Approximate values: calculated results with some random noise added.

The approximate hybrid DFT (HSE06) result for the (0 0 1) in-plane migration barrier of migration of the Ca(Al)–v(Al) pair in Al2O3 (R-3c, corundum, charge state -4) (remark: 2 of the search's elastic bands or relaxations gave no result, which could hide a lower path; The guest and the vacancy have formal charges of one sign, so they may repel, and be kept together only by the definition) is 3.08 eV.
In approximate DFT (r2SCAN), the (2+/0) thermodynamic transition level above the valence band edge associated with Ga at the Mg position neighboring Ga at the Mg position in MgO is 4.40 eV.
The approximate hybrid DFT (HSE06) data give the 3D migration barrier for migration of the Sn interstitial in O2Ti (I41/amd, anatase, charge state +4) (remark: In r2SCAN a form with the displaced host atom further from the guest, or the host further rearranged, lies up to 0.2 eV below the lowest compact form) as 1.8 eV.
What does approximate r2SCAN (Ansatz, on VASP's structure) give for the electron barrier height shift of substitutional P on Si site 1 (1 Ni and 3 Si neighbors) in the film of the amorphous Ni0.50Si0.50/Si contact (sample 3)? 0.1 eV.
Modelling a trigonal La2O3(0001)/monoclinic MgWO4(010) stack with approximate r2SCAN+rVV10, one finds that the interfacial work of separation is about 0.80 J m⁻².
For a system consisting of nitrogen substituted for germanium or silicon at the interface of Si0.5Ge0.5 grown on Si(001) (impurity sheet density 1.69×10¹⁴ cm⁻²) (remark: another sort of site lies lower; the alloy is an ordered stand-in), the approximate hybrid DFT (HSE06) interfacial segregation energy relative to bulk Si0.5Ge0.5 is about -0.3 eV.
In approximate r2SCAN+rVV10, the interfacial work of separation associated with Fm-3m LaH2(111) on Fm-3m BaSe(100) (remark: this method failed a lab check: work of separation) is about 1.21 J m⁻².
With approximate LDA (Quantum ESPRESSO, on a learned potential's structure), the segregation energy per defect for a Σ7(123) grain boundary in Cu with S at interstitial sites 1 and 2 is -0.7 eV.
In this work, the 3D migration barrier for Ge migration by the vacancy mechanism in Sc2O3 (Ia-3, bixbyite, on Sc's site, paired with a vacancy of Sc, charge -2) at the approximate DFT (r2SCAN) level is 2.0 eV.
The approximate DFT (r2SCAN) prediction for the diffusion activation energy Q of migration of the Ni(Au)–v(Au) pair in Au (remark: 2 of the search's elastic bands or relaxations gave no result, which could hide a lower path) is 1.60 eV.
With approximate hybrid DFT (HSE06), the E_bind for neutral pair from neutral constituents (positive means attraction) for C at the Si position neighboring C at the O position in alpha-quartz O2Si is about 2.9 eV.
